Surrogate-model predictions

ML-predicted r²SCAN+rVV10 gives Pm-3m LuPd(110) on P42/mmc PtS(101) (remark: this method failed a lab check: work of separation) a work of separation of 3 J/m².
ML-predicted r²SCAN+rVV10 predicts that Fm-3m DyH2(111) on P42/mnm CoGa3(100) has a work of separation of 1.8 J/m².
ML-predicted r²SCAN+rVV10 predicts that cubic LuRh2(100) on top of tetragonal NbP(001) has a work of separation of 4.3 J/m².
ML-predicted r²SCAN+rVV10 predicts that Pb(111)/SrSnO3(001) (orthorhombic perovskite type) (remark: this method failed a lab check: a work of adhesion's change between two substrates) has a work of separation of 0.9 J/m².
ML-predicted r²SCAN+rVV10 predicts that cubic CsPbBr3(100) on top of cubic InAs(100) has a work of separation of 0.7 J/m².
ML-predicted r²SCAN+rVV10 predicts that cubic LiGa(111) on top of trigonal CaO2H2(0001) (remark: this method failed a lab check: work of separation) has a work of separation of 0.6 J/m².
ML-predicted r²SCAN+rVV10 gives P-3m1 Ho2O2Se(0001) on P3121 GaAsO4(0001) a work of separation of 1.5 J/m².
ML-predicted r²SCAN+rVV10 gives Ni(001)/IrSi(011) (MnP type) (remark: this method has passed no lab check, and failed one on pairs that react) a work of separation of 3.8 J/m².